Estimates, from a fitted model

Columns: ML-estimated incompressibility [gigapascals]; ML-estimated ΔH_f [eV/atom]; ML-estimated total thermal conductivity [W/(m K)]; ML-estimated melting point [K]; ML-estimated Debye temperature [K]
SnTa₄S₈ is 75 -1.12 3.16 1654 268
Ca₂YCu₃O₇ is 120 -2.18 5.2 1625 483
GdP2Pd3 is 140 -0.94 10.3 1493 251
EuClS is 55 -2.35 1.94 1362 245
GaClO is 32 -1.89 6.4 1004 280
Tm2Ir2S7 is 110 -1.28 5.1 1757 282
Li₂Cr₃AsO₈ is 140 -2.22 4.17 1738 608
YbCoSi3 is 120 -0.59 18.2 1482 398
Ca₂SiIrO₆ is 180 -2.61 3.99 1754 489
B₂Rh is 260 -0.26 49.4 1771 593
TiGeO₄ is 220 -2.60 4.97 1575 675
SrPFeF is 76 -2.08 3.81 1545 371
KPd is 25 -0.03 50 835 164
Li₂MnMo₂S₈ is 32 -0.86 2.18 1041 250
BaFeO₆SmZr is 150 -3.18 2.79 2146 463
Pd₃.₀₄Si₀.₈₈Nb₀.₀₀₈Ta₀.₀₇₂ is 180 -0.59 12.1 1566 302